Read every value below as a machine-learned estimate of what the stated method would give, not as a calculation or measurement. Some random noise has been added.

As for Sb substituting for As paired with C occupying one Ga site at nearest-neighbour distance in zinc-blende GaAs, the defect-pair binding energy (all species neutral, positive for attraction) with ML-estimated HSE06 comes out at 0.56 eV.
Next is CdTe containing an extra Al atom between lattice sites and C occupying one Te site as nearest neighbours, where ML-estimated HSE06 puts the pair dissociation energy (energy needed to split the neutral pair into isolated neutral defects) at about 3.2 eV.
If ML-estimated HSE06 is used for the first-neighbour pair formed by a single Bi atom replacing Se and substitutional H on the Se site in bulk 2H-WSe2, the resulting pair binding energy (energy of the isolated neutral defects minus that of the neutral pair) is 0.46 eV.
Within the ML-estimated HSE06 approximation, the defect-pair binding energy for a single W vacancy in bulk 2H-WSe2 after capturing an extra vanadium atom between lattice sites (remark: all defects neutral) takes the value 5.28 eV.
Here the neutral-pair binding energy for the Na_Sc substitutional defect in the first coordination shell of one Hf atom in place of a host Sc atom in Sc2O3 (Ia-3) is given by ML-estimated HSE06 as about 4.41 eV.
We consider a pair of adjacent defects in AlN comprising Bi at a site normally held by N and an extra Mn atom between lattice sites, for which the ML-estimated HSE06 binding energy (energy released when two neutral defects form a neutral pair) is 1.3 eV.
In this work, the binding energy (drop in energy from two distant neutral defects to one neutral pair) for the Au interstitial directly beside substitutional Cl on the C site in SiC (F-43m) at the ML-estimated HSE06 level is 1.8 eV.
With the ML-estimated HSE06 functional, the pair binding energy (neutral charge states, negative if unbound) for a defect pair in monolayer WS2 with P on the W sublattice next to O at a site normally held by S works out to 0.99 eV.
For the association energy (energy released on pairing, with all species neutral) of Mn at an interstitial site adjacent to the Ba-on-Al substitution in α-Al2O3, ML-estimated HSE06 yields 6.3 eV.
The table lists the ML-estimated HSE06 neutral complex binding energy for the first-neighbour pair formed by a single N interstitial and a single Ag interstitial in polar orthorhombic HfO2 as 4.3 eV.
The ML-estimated HSE06 data give the pairwise binding energy for one Au atom in an interstitial position immediately neighbouring Zn at an interstitial site in bulk 2H-WSe2 (remark: all defects neutral) as about 1.18 eV.
Method: ML-estimated HSE06; property: binding energy (neutral pair relative to its separate neutral parts, positive if bound); structure: an extra Nb atom between lattice sites as a nearest neighbour of a single Au atom replacing C in C (Fd-3m); value: 5.1 eV.
With the ML-estimated HSE06 functional, the association energy (energy released on pairing, with all species neutral) for a pair of adjacent defects in ZnTe comprising one N atom in an interstitial position and interstitial Au works out to 1.1 eV.
